These calculated values have been blurred a little, so none is exact.

Property: migration barrier (along [0 0 1]); system: Co migration by the interstitial mechanism in Si2N2O (Cmc21, orthorhombic, charge 0, unpaired electrons: 1); approximate DFT (r2SCAN) value: 0.19 eV.
The approximate r2SCAN+rVV10 work of separation for the Au(001)–B-terminated ScB2(0001) interface is about 3.1 J/m².
Going by approximate DFT (r2SCAN), the migration barrier (within the (0 0 1) plane) for diffusion of the Sc_Zn-V_Zn complex in zinc oxide (-1 charge state) should be about 1.0 eV.
According to approximate hybrid DFT (HSE06), the metastable transition level below conduction band (-1/-2) for substitutional fluorine on the oxygen site adjacent to substitutional phosphorus on the silicon site in α-quartz silica equals about 1.51 eV.
For a Σ13(510) grain boundary in Cu with C in hole 2, approximate DFT (r2SCAN) gives the segregation energy per defect as about -1.20 eV.
The approximate hybrid DFT (HSE06) value of the binding energy (positive if they attract) (between neutral defects) for Ga on In's site next to Ti on In's site in bixbyite In2O3 (Ia-3) is -0.1 eV.
Modelling a Pmmn Cu3Ge(100) contact on Fm-3m PbSe(111) (remark: this method failed a lab check: a barrier's change between two metals on one substrate) with approximate r2SCAN+rVV10 with HSE06 band edges, one finds that the hole barrier is 0.09 eV.
The approximate HSE06 with spin–orbit coupling data give the hole barrier from the first layer into the second for Zn0.9375Cd0.0625Se0.1875Te0.8125/Hg0.375Cd0.625S0.625Se0.0625Te0.3125 on GaSb(001) as about 0.19 eV.
Question: For the Se-on-Si substitution with 3 Ti, 2 Ge and 1 Si neighbours at the a-Ti0.50(Si,Ge)0.50-on-Si0.5Ge0.5 contact (layer 1, site 1, sample 2), what is the shift of the electron barrier in approximate HSE06 with spin–orbit coupling? Answer: 0.14 eV.
The binding energy (positive if they attract) (between neutral defects) for substitutional arsenic on the nitrogen site adjacent to a fluorine interstitial in gallium nitride (remark: As_N–F_i can rearrange into a lower defect; F_i can rearrange into a lower defect), according to approximate hybrid DFT (HSE06), is about 1.01 eV.
Based on approximate r2SCAN+rVV10 with HSE06 band edges, the electron barrier for an I4_1md NbP(001) contact on I4/mmm Ba3In2O6(001) (remark: this method failed a lab check: a barrier's change between two metals on one substrate) is estimated at about -0.06 eV.
The approximate hybrid DFT (HSE06) result for the binding energy (positive if they attract) (between neutral defects) of substitutional silver on the cadmium site adjacent to a cadmium vacancy in cadmium telluride (remark: Ag_Cd–v_Cd can rearrange into a lower defect) is 0.52 eV.
In the case of substitutional lanthanum on the hafnium site in hafnium oxide (Pca2_1), the transition level above valence band (0/-1) from approximate hybrid DFT (HSE06) is 0.61 eV.
Approximate DFT (r2SCAN) | Nb3La on amorphous Al2O3 (remark: a learned potential made the glass) | unrelaxed work of separation | 2.16 J/m²
The approximate DFT (r2SCAN) lowest energy found relative to the nearest pair (charge +2, 3.92 Å apart) for substitutional fluorine on the oxygen site adjacent to substitutional tin on the gallium site in IGZO (P2/m, ordered alloy) is -0.48 eV.
The approximate r2SCAN (VASP, relaxed, k points: 4) number for the shift of the electron barrier of the aluminum impurity occupying silicon site 2 in plane 2, surrounded by 4 Si, at an amorphous Ti0.33Si0.67 contact on silicon (sample 4) is about 0.1 eV.
